Surrogate-model predictions

- garnet Y₃Al₅O₁₂, Moᵢ diffusion, q = +2: estimated HSE06 migration barrier 1.18 eV
- α-quartz germanium(IV) oxide, V(O)-mediated C(O) diffusion, q = -2: ML-r2SCAN migration barrier 3.42 eV
- diamond-cubic carbon, Hfᵢ diffusion, q = +2: ML-r2SCAN migration barrier 2.98 eV
- GaP (F-43m), Nb migration by the vacancy mechanism, zinc-blende, on Ga's site, paired with a vacancy of Ga, charge -1: estimated HSE06 migration barrier 2.26 eV
- ordered zinc-blende InGaAs₂, Ruᵢ diffusion, q = +1: ML-estimated HSE06 migration barrier 0.6 eV
- zinc-blende ZnTe, Feᵢ diffusion, q = +1: ML-predicted r2SCAN migration barrier 0.4 eV
- InP (F-43m), Ni migration by the interstitial mechanism, zinc-blende, charge 0: ML-r2SCAN migration barrier 0.74 eV
- LaAlO3 (R-3c), Bi migration by the interstitial mechanism, rhombohedral, charge +5: estimated r2SCAN migration barrier 2.9 eV
- zinc-blende ZnS, Gaᵢ diffusion, q = +1: estimated HSE06 migration barrier 1 eV
- 3C-carborundum, V(C)-mediated As(C) diffusion, q = -2: ML-estimated HSE06 migration barrier 4.27 eV
- diamond-cubic germanium, Brᵢ diffusion, q = -1: estimated HSE06 migration barrier 1.14 eV
- wurtzite beryllium monoxide, V(O)-mediated F(O) diffusion, q = +3: ML-predicted r2SCAN migration barrier 2 eV